Estimates, from a fitted model

Each compound, then its ML-estimated a-axis lattice constant [Å]
Ag$_6$BiSb (silver bismuth antimonide) [Fm$\bar{3}$m] is 7.5
Ge$_6$Ru$_6$Au [P6/mmm] is 5.35
ZrCoSi (zirconium cobalt silicide) [F$\bar{4}$3m] is 6.5
Na3Cu20Te13 [Fm-3] is 11.1
V2As0.76S0.24C [P63/mmc] is 3.17
Fe-Au compound Fe$_{0.15}$Au$_{0.85}$ [Fm$\bar{3}$m] is 6.12
Pt$_9$Cl$_2$O$_8$F$_{16}$ [R$\bar{3}$] is 7.2
Cs$_3$GaCl$_6$ (cesium gallium chloride) [I4$_1$/a] is 11.3
TbS$_2$Rh$_5$ [I4/mmm] is 5.63
Fe-Ni-Bi compound FeNiBi$_6$ [Im$\bar{3}$] is 9.4
Ca$_2$K$_2$Be$_3$Cl$_{12}$ (calcium potassium beryllium chloride) [P2$_1$3] is 10.3
Y-Mn-Co compound YMnCo$_4$ [F$\bar{4}$3m] is 7.0
La0.5Ba0.5TiO3 [Pm-3m] is 3.88
Rb$_3$La$_9$B$_8$O$_{27}$ [P$\bar{6}$2m] is 9.7
Cu-Ag compound Cu$_7$Ag [Fm$\bar{3}$m] is 5.08
Yb-K compound YbK [Pm$\bar{3}$m] is 5.24
CeMgSi (cerium magnesium silicide) [P6/mmm] is 4.85
ZnGaAsS [R3m] is 3.95
Zn$_3$Ta$_6$Si$_4$S$_{26}$ [P$\bar{6}$2m] is 7.7
Zn0.78Hg0.22S [F-43m] is 5.53
CaPt$_4$Ni$_3$O$_{12}$ (calcium platinum nickel oxide) [Im$\bar{3}$] is 7.3
TbAl$_2$P$_2$ (terbium aluminum phosphide) [P$\bar{3}$m1] is 4.01
NdNiAsO [R$\bar{3}$m] is 4.02
Al$_3$GaP$_4$ (aluminum gallium phosphide) [P$\bar{4}$3m] is 5.45
Rb2NaGdF6 [Fm-3m] is 8.8
TiAgNO [R$\bar{3}$] is 3.99
Tm$_2$H$_6$S$_3$O$_{12}$ [R3c] is 8.3
Sc$_9$Si$_{38}$ (scandium silicide) [P6$_3$/mmc] is 5.92
TbBa$_2$TaO$_6$ (terbium barium tantalum oxide) [Fm$\bar{3}$m] is 8.1
Ce-Sc-In compound CeScIn [P$\bar{6}$2m] is 5.87
Gd$_2$Ir$_5$F$_{21}$ (gadolinium iridium fluoride) [P4$_1$2$_1$2] is 7.2
Fe$_2$GeC [P6$_3$/mmc] is 3.61